Within ML-r²SCAN, glassy (GeO2)0.81(Al2O3)0.095(Ga2O3)0.095 (remark: a learned potential made the glass) is found to have a static k value of 7.21.
glassy (BaO)0.68(WO3)0.32 was studied in ML-r²SCAN (remark: a learned potential made the glass), where its static k value equals 12.6.
Within ML-r²SCAN, glassy Ge31As25Se44 (remark: a learned potential made the glass) is found to have a static k value of 13.3.
glassy (HfO2)0.512(SiO2)0.268(Al2O3)0.116(Lu2O3)0.104 was studied in ML-r²SCAN (remark: a learned potential made the glass), where its static k value equals 12.2.
Within ML-r²SCAN, glassy (SiO2)0.526(GeO2)0.304(B2O3)0.105(P2O5)0.064 (remark: a learned potential made the glass) is found to have a static k value of 4.37.
glassy Ge10As10Sb42S38 was studied in ML-r²SCAN (remark: a learned potential made the glass), where its static k value equals 22.1.
amorphous Te69Nb31 oxide was studied in ML-r²SCAN (remark: a learned potential made the glass), where its static k value equals 26.2.
glassy zinc silicon gallium oxide (Zn0.44Si0.41Ga0.15O1.485) was studied in ML-r²SCAN (remark: a learned potential made the glass), where its static k value equals 8.1.